Machine-learning estimates, not calculations

* LuRh₂(110) [Fd3̄m] deposited on Cs₂PtCl₆(110) [Fm3̄m]: ML-predicted r2SCAN+rVV10 (remark: this method failed a lab check: work of separation) work of separation (WoS) 1.78 J/m2
* Fm-3m Ir(100) on P21/c Bi2O3(010): ML-predicted r2SCAN+rVV10 (remark: this method failed a lab check: work of separation) work of separation (WoS) 1.28 J/m2
* Fd-3m La2Hf2O7(110) on Pnma CaTiO3(001): ML-predicted r2SCAN+rVV10 work of separation (WoS) 0.93 J/m2
* TaO₂(100) [P4₂/mnm] deposited on NiSb₂(010) [Pnnm]: ML-predicted r2SCAN+rVV10 work of separation (WoS) 0.88 J/m2
* P63/mmc Er(0001) on C2/m TaSb2(001): ML-predicted r2SCAN+rVV10 work of separation (WoS) 3.25 J/m2
* YbIn(100) [Pm3̄m] deposited on NdBO₃(100) [Pnma]: ML-predicted r2SCAN+rVV10 (remark: this method failed a lab check: work of separation) work of separation (WoS) 1.56 J/m2
* P63/mmc Ti2AlC(0001) on P63/mmc Tm(10-11): ML-predicted r2SCAN+rVV10 work of separation (WoS) 3.05 J/m2
* SrMg₂Sb₂(0001) [P3̄m1] deposited on AlF₃(0001) [R3̄c]: ML-predicted r2SCAN+rVV10 work of separation (WoS) 1.03 J/m2
* P6/mmm TiB2(10-12) on Im-3m Cr(110): ML-predicted r2SCAN+rVV10 work of separation (WoS) 5.15 J/m2
* GdGaO₃(100) [Pnma] deposited on Si₂N₂O(110) [Cmc2₁]: ML-predicted r2SCAN+rVV10 work of separation (WoS) 2.12 J/m2
* TaAs₂(201̄) [C2/m] deposited on RbDyO₂(101̄1) [R3̄m]: ML-predicted r2SCAN+rVV10 (remark: this method failed a lab check: work of separation) work of separation (WoS) 0.71 J/m2
* C2/m TaSb2(20-1) on P-62m TaN(11-20): ML-predicted r2SCAN+rVV10 work of separation (WoS) 0.75 J/m2
* ZnS(110) [F4̄3m] deposited on MgSe₂(100) [Pa3̄]: ML-predicted r2SCAN+rVV10 work of separation (WoS) 0.4 J/m2
* Ag(111) [Fm3̄m] deposited on SiO₂(001) [P4₁2₁2]: ML-predicted r2SCAN+rVV10 (remark: this method failed a lab check: work of separation) work of separation (WoS) 0.95 J/m2
* Be(0001) on W-ended WC(0001) (tungsten carbide structure): ML-predicted r2SCAN+rVV10 (remark: this method has passed no lab check, and failed one on pairs that react) interfacial cleavage energy 4.58 J/m2
* Hf₅Si₃(101̄0) [P6₃/mcm] deposited on SnO(001) [P4/nmm]: ML-predicted r2SCAN+rVV10 (remark: this method failed a lab check: work of separation) work of separation (WoS) 1.5 J/m2
* TiN(001) on Zr-ended Zr2SnC(0001) (211 MAX structure): ML-predicted r2SCAN+rVV10 (remark: this method has passed no lab check, and failed one on pairs that react) interfacial cleavage energy 3.08 J/m2
* C2/m Ga2O3(100) on Pna21 BeSiN2(100): ML-predicted r2SCAN+rVV10 work of separation (WoS) 1.8 J/m2
* PdCu₃(110) [Pm3̄m] deposited on Mo₃Ga(100) [Pm3̄n]: ML-predicted r2SCAN+rVV10 work of separation (WoS) 4.25 J/m2
* Pt₂Ge(101̄1) [P6̄2m] deposited on PtAl(100) [P2₁3]: ML-predicted r2SCAN+rVV10 work of separation (WoS) 2.83 J/m2
* TaMoN(001) [P4/nmm] deposited on VB(111) [Cmcm]: ML-predicted r2SCAN+rVV10 work of separation (WoS) 2.41 J/m2
* Sr(111) on Si-ended V3Si(111) (A15 structure): ML-predicted r2SCAN+rVV10 (remark: this method has passed no lab check, and failed one on pairs that react) interfacial cleavage energy 1.69 J/m2
* GaN(0001)B [P6₃mc] deposited on AgScO₂(0001) [R3̄m]: ML-predicted r2SCAN+rVV10 work of separation (WoS) 2.87 J/m2
* BeTe(110) [F4̄3m] deposited on AlInAs₂(100) [P4̄m2] [zincblende (110)]: ML-predicted r2SCAN+rVV10 work of separation (WoS) 1.47 J/m2